Machine-learning estimates, not calculations

Zn_{Al}-Mn_{i} in aluminum arsenide (AlAs) was studied in ML-estimated HSE, where its binding energy for Zn_{Al}′ + Mn_{i}× → (Zn_{Al}–Mn_{i})′ (energy cost of separating the pair) equals 0.17 eV.
Mn_{Si}-O_{N} in disilicon dinitride oxide (Si2N2O) (space group Cmc21) was studied in ML-HSE, where its binding energy for EF = Ev + Eg/2 (energy cost of separating the pair) equals 2.27 eV.
F_{O}-Te_{O} in quartz-type germanium dioxide was studied in surrogate HSE (remark: shallow levels aren't counted), where its (4+/3+) charge transition level above the VBM equals 0.16 eV.
Within estimated HSE, Sn_{Hf}-N_{i} in polar orthorhombic hafnium oxide (space group Pca21) is found to have a binding energy for Sn_{Hf}× + N_{i}••• → (Sn_{Hf}–N_{i})••• (energy cost of separating the pair) of 0.57 eV.
Within estimated HSE, Cu_{i}-N_{i} in silicon (Si) (remark: shallow levels aren't counted) is found to have a (1+/0) charge transition level above the VBM of 0.14 eV.
Sodium interstitial migration in magnesium oxide (MgO) (1+ charge state) was studied in ML-estimated HSE, where its migration barrier equals 0.99 eV.
Within ML-HSE, B_{Al}-F_{i} in alpha-alumina is found to have a binding energy for p-type limit, EF = Ev (energy cost of separating the pair) of 0.54 eV.
Hf_{Si}-Mn_{Si} in beta-silicon nitride was studied in estimated HSE, where its binding energy for neutral defects (energy cost of separating the pair) equals 0.27 eV.
Within ML-predicted HSE, As_{C}-Cl_{i} in cubic diamond (carbon) (remark: shallow levels aren't counted) is found to have a (1+/0) charge transition level above the VBM of 2.87 eV.
Within ML-HSE, Be_{Si}-Mg_{Si} in zircon (ZrSiO4) (remark: shallow levels aren't counted) is found to have a (1+/0) charge transition level below the CBM of 5.82 eV.
Ca on Zr's site next to Ti on Hf's site in HfZrO4 (space group Pc) (an ordered alloy) was studied in ML-predicted HSE, where its binding energy for Ca_{Zr}′′ + Ti_{Hf}′′ → (Ca_{Zr}–Ti_{Hf})′′′′ (energy cost of separating the pair) equals -0.54 eV.
As on Ga's site next to Li on Ga's site in β-Ga2O3 (space group C2/m) was studied in ML-HSE, where its binding energy for As_{Ga}•• + Li_{Ga}′ → (As_{Ga}–Li_{Ga})• (energy cost of separating the pair) equals 1.3 eV.